Properties predicted by machine learning:

With ML-r2SCAN, we obtain for IrNiCl in P4/nmm, tetragonal a bulk modulus of 43.5 GPa. With ML-r2SCAN, we obtain for ZrBeGa5 in P4/mmm a bulk modulus of 92 GPa. Calculations on Mg8W in I4/mmm with ML-r2SCAN yield a bulk modulus of 48.2 GPa. With ML-r2SCAN, we obtain for IrB in P$\bar{6}$m2, hexagonal a bulk modulus of 320 GPa. With ML-r2SCAN, we obtain for Pd4S4Pt in I4/mmm a bulk modulus of 124 GPa. With ML-r2SCAN, we obtain for ZnAg$_2$Sr$_4$ in R$\bar{3}$m, rhombohedral a bulk modulus of 24.0 GPa. With ML-r2SCAN+rVV10, we obtain for BiCu$_2$RaSb in Immm, orthorhombic a bulk modulus of 59 GPa. With ML-r2SCAN+D4, we obtain for Mn$_4$Cu$_2$LuAg$_2$ in P$\bar{3}$m1, trigonal a bulk modulus of 91 GPa. With ML-r2SCAN, we obtain for CaMg$_3$C$_4$O$_{12}$ in R32, rhombohedral a bulk modulus of 113 GPa. With ML-PBEsol, we obtain for Mo7Cl2N6 in P4332 a bulk modulus of 207 GPa. Calculations on La2CoCuGe2W2 in P-4m2 with ML-PBEsol yield a bulk modulus of 118 GPa. With ML-r2SCAN, we obtain for Rh$_5$Sc in Cmmm, orthorhombic a bulk modulus of 225 GPa. With ML-r2SCAN, we obtain for Cu$_2$B$_3$H$_4$N$_4$Tl in P2$_1$, monoclinic a bulk modulus of 35.3 GPa. With ML-r2SCAN, we obtain for Sr2Ca5Ni2 in Cmce a bulk modulus of 20.5 GPa. With ML-r2SCAN+rVV10, we obtain for K2AgF3 in Pnma a bulk modulus of 40.2 GPa. With ML-r2SCAN+rVV10, we obtain for SnH$_3$Ir in P6$_3$mc, hexagonal a bulk modulus of 53 GPa. With ML-r2SCAN, we obtain for RePbO$_4$I in Pmn2$_1$, orthorhombic a bulk modulus of 22.0 GPa. With ML-r2SCAN, we obtain for Cu$_5$AuNi$_2$ in I4/mmm, tetragonal a bulk modulus of 176 GPa. With ML-r2SCAN, we obtain for Mo$_5$V$_3$ in I4/mcm, tetragonal a bulk modulus of 248 GPa. With ML-r2SCAN+U+rVV10, we obtain for W$_2$V$_2$O$_{11}$ in C2/m, monoclinic a bulk modulus of 80 GPa. With ML-r2SCAN, we obtain for Sc$_6$As$_2$PSe$_3$ in C2/m, monoclinic a bulk modulus of 90 GPa. Calculations on CaPAu$_4$Zn$_2$ in R$\bar{3}$m, rhombohedral with ML-r2SCAN yield a bulk modulus of 87 GPa. Calculations on BiCu$_5$Y$_2$ in Cmcm, orthorhombic with ML-r2SCAN yield a bulk modulus of 90 GPa. Calculations on Tl$_2$Mn$_8$Ca$_3$O$_{17}$ in P312, trigonal with ML-r2SCAN+U yield a bulk modulus of 98 GPa.